Surrogate-model predictions

## NiGe(011) deposited on Rb2PtC2(10-10)
surrogate r²SCAN+rVV10 results
remark: this method failed a lab check: work of separation
work of separation: 0.7 J/m²

## HfIr3(100) deposited on Mg(0001)
surrogate r²SCAN+rVV10 results
work of separation: 4.1 J/m²

## tetragonal MoO2(101) deposited on Mo(110)
surrogate r²SCAN+rVV10 results
work of separation: 3.4 J/m²

## Pm-3n Mo3Ge(111) on P63/mmc ScAl3C3(0001)
surrogate r²SCAN+rVV10 results
remark: this method failed a lab check: work of separation
work of separation: 3 J/m²

## CuAlS2(101) deposited on GaP(110)
surrogate r²SCAN+rVV10 results
work of separation: 0.7 J/m²

## Fd-3m YPt2(110) on P63/mmc Nb2AlC(0001)
surrogate r²SCAN+rVV10 results
work of separation: 4.4 J/m²

## V(100) deposited on CaHCl(001)
surrogate r²SCAN+rVV10 results
remark: this method failed a lab check: work of separation
work of separation: 0.5 J/m²

## SrRuO3(010) deposited on W2B(001)
surrogate r²SCAN+rVV10 results
work of separation: 5.5 J/m²

## P63/mmc PdTe(10-10) on I-42d CuInS2(101)
surrogate r²SCAN+rVV10 results
remark: this method failed a lab check: work of separation
work of separation: 0.5 J/m²

## Nb5N6(0001) deposited on Li2PdO2(011)
surrogate r²SCAN+rVV10 results
remark: this method failed a lab check: work of separation
work of separation: 2.1 J/m²

## YZn(100) deposited on Zr(0001)
surrogate r²SCAN+rVV10 results
work of separation: 3.1 J/m²

## Fm-3m ZrB12(110) on Fm-3m Ir(111)
surrogate r²SCAN+rVV10 results
work of separation: 5.8 J/m²